Surrogate-model predictions

{"formula": "Cd(0001) on a W5Si3(101) (W5Si3 structure) substrate", "xc": "ML-predicted r2SCAN+rVV10", "remark": "this method has passed no lab check, and failed one on pairs that react", "separation work [J/m^2]": 2.18}
{"formula": "P4/mbm Nb3B2(100) on Fm-3m Ca(110)", "xc": "ML-predicted r2SCAN+rVV10", "ideal work of separation (W_sep) [J/m^2]": 2.31}
{"formula": "cubic Nb3Pt(110)/MgCu2-type YPt2(110)", "xc": "ML-predicted r2SCAN+rVV10", "ideal work of separation (W_sep) [J/m^2]": 4.67}
{"formula": "Re(0001) on a Re-terminated ReB2(0001) (rhenium diboride structure) substrate", "xc": "ML-predicted r2SCAN+rVV10", "remark": "this method has passed no lab check, and failed one on pairs that react", "separation work [J/m^2]": 5.9}
{"formula": "rhombohedral RbTbS2(10-14)/trigonal Te(10-10)", "xc": "ML-predicted r2SCAN+rVV10", "ideal work of separation (W_sep) [J/m^2]": 0.34}
{"formula": "R3m GeTe(11-20) on C2/c Bi2Ti4O11(201)", "xc": "ML-predicted r2SCAN+rVV10", "ideal work of separation (W_sep) [J/m^2]": 0.41}
{"formula": "orthorhombic Cu2GeTe3(010)/monoclinic As2Se3(010)", "xc": "ML-predicted r2SCAN+rVV10", "remark": "this method failed a lab check: work of separation", "ideal work of separation (W_sep) [J/m^2]": 0.37}
{"formula": "I4/mcm Pt3Ge(112) on F-43m NdPdBi(110)", "xc": "ML-predicted r2SCAN+rVV10", "remark": "this method failed a lab check: work of separation", "ideal work of separation (W_sep) [J/m^2]": 2.57}
{"formula": "Al(111) on a LaPO4(001) (monazite structure) substrate", "xc": "ML-predicted r2SCAN+rVV10", "remark": "this method failed a lab check: a work of adhesion's change between two substrates", "separation work [J/m^2]": 0.74}
{"formula": "cubic ScPtSb(110)/orthorhombic ZrGeTe4(010)", "xc": "ML-predicted r2SCAN+rVV10", "ideal work of separation (W_sep) [J/m^2]": 0.69}
{"formula": "Pb(001) on a Ca-terminated CaSnO3(010) (orthorhombic perovskite structure) substrate", "xc": "ML-predicted r2SCAN+rVV10", "remark": "this method failed a lab check: a work of adhesion's change between two substrates", "separation work [J/m^2]": 0.45}
{"formula": "cubic LaP(100)/tetragonal RbN3(001)", "xc": "ML-predicted r2SCAN+rVV10", "ideal work of separation (W_sep) [J/m^2]": 0.65}